Learned estimates of DFT results for materials that may not exist

We ran ML-r2SCAN and r2SCAN+rVV10 on ThMo6Se3S5 (R3) and found that its electronic contribution to the polarizability is 48.2 Å³ per formula unit.
When Nb2BiP3Se10O5 (P-4m2) is calculated with ML-HSE06, the electronic contribution to the polarizability is 69 Å³ per formula unit.